Surrogate-model predictions

cubic Nb3Ge(100) grown on B1 NdTe(100); ML-predicted r2SCAN+rVV10; work per unit area to separate the interface into two free surfaces 1.9 J/m²
oP10-CrB4(001) grown on InSe(0001) (P63/mmc); ML-predicted r2SCAN+rVV10 (remark: this method failed a lab check: work of separation); work per unit area to separate the interface into two free surfaces 0.8 J/m²
A15 W(100) grown on cubic NaCl(100); ML-predicted r2SCAN+rVV10 (remark: this method failed a lab check: work of separation); work per unit area to separate the interface into two free surfaces 0.5 J/m²
hexagonal ZrB2(11-20) grown on TiO2(112) (I41/amd); ML-predicted r2SCAN+rVV10 (remark: this method failed a lab check: work of separation); work per unit area to separate the interface into two free surfaces 1.7 J/m²
tetragonal InGaP2(001) [zincblende (100)] grown on rhombohedral Cs2O(10-14); ML-predicted r2SCAN+rVV10; work per unit area to separate the interface into two free surfaces 1.1 J/m²
Ir(111)/TiAl-terminated Ti3AlN(111); ML-predicted r2SCAN+rVV10 (remark: this method has passed no lab check, and failed one on pairs that react); reversible work per unit area to separate the interface into two free surfaces 6 J/m²
orthorhombic Mo2C(101) grown on orthorhombic CaSO4(100); ML-predicted r2SCAN+rVV10 (remark: this method failed a lab check: work of separation); work per unit area to separate the interface into two free surfaces 0.9 J/m²
MAX-phase V2GaC(10-10) grown on bct In(101); ML-predicted r2SCAN+rVV10; work per unit area to separate the interface into two free surfaces 1.5 J/m²
cubic ScSb(100) grown on tetragonal Nb5Te4(100); ML-predicted r2SCAN+rVV10; work per unit area to separate the interface into two free surfaces 0.2 J/m²
hexagonal TaB2(10-12) grown on zircon GdVO4(100); ML-predicted r2SCAN+rVV10 (remark: this method failed a lab check: work of separation); work per unit area to separate the interface into two free surfaces 1.8 J/m²
trigonal HfS2(0001) grown on tetragonal CdZnTe2(100) [zincblende (110)]; ML-predicted r2SCAN+rVV10; work per unit area to separate the interface into two free surfaces 0.2 J/m²
Pm-3m LuMg(111) on I-42d AgGaTe2(110); ML-predicted r2SCAN+rVV10 (remark: this method failed a lab check: work of separation); work per unit area to separate the interface into two free surfaces 2.4 J/m²
monoclinic NbAs2(001) grown on β-DyH2(111); ML-predicted r2SCAN+rVV10; work per unit area to separate the interface into two free surfaces 2.4 J/m²
C49 ZrSi2(021) grown on rhombohedral Fe2O3(0001); ML-predicted r2SCAN+rVV10 (remark: this method failed a lab check: work of separation); work per unit area to separate the interface into two free surfaces 1.8 J/m²
Cd(0001)/VSi2(0001); ML-predicted r2SCAN+rVV10 (remark: this method has passed no lab check, and failed one on pairs that react); reversible work per unit area to separate the interface into two free surfaces 1.4 J/m²
cubic GaSb(111)A grown on hexagonal CdSe(0001)A; ML-predicted r2SCAN+rVV10; work per unit area to separate the interface into two free surfaces 0.9 J/m²
hexagonal Pt2B(0001) grown on trigonal CaZn2P2(0001); ML-predicted r2SCAN+rVV10 (remark: this method failed a lab check: work of separation); work per unit area to separate the interface into two free surfaces 2.4 J/m²
orthorhombic Ru2Si(100) grown on cubic AlP(110); ML-predicted r2SCAN+rVV10 (remark: this method failed a lab check: work of separation); work per unit area to separate the interface into two free surfaces 3.3 J/m²
Im-3m Nb(110) on P63/mmc AuSn(10-11); ML-predicted r2SCAN+rVV10; work per unit area to separate the interface into two free surfaces 2.9 J/m²
MAX-phase V2GaC(0001) grown on full-Heusler Co2MnGe(110); ML-predicted r2SCAN+rVV10; work per unit area to separate the interface into two free surfaces 5.2 J/m²
tetragonal K2MgH4(001) grown on tetragonal Cu2S(101); ML-predicted r2SCAN+rVV10; work per unit area to separate the interface into two free surfaces 0.6 J/m²
R-3m PtCoO2(01-12) on I-42d AgInS2(101); ML-predicted r2SCAN+rVV10 (remark: this method failed a lab check: work of separation); work per unit area to separate the interface into two free surfaces 1.3 J/m²
hexagonal MoP(10-11) grown on orthorhombic IrSi(101); ML-predicted r2SCAN+rVV10; work per unit area to separate the interface into two free surfaces 3.5 J/m²
orthorhombic ScGe(010) grown on tetragonal Ta2Si(101); ML-predicted r2SCAN+rVV10; work per unit area to separate the interface into two free surfaces 2.9 J/m²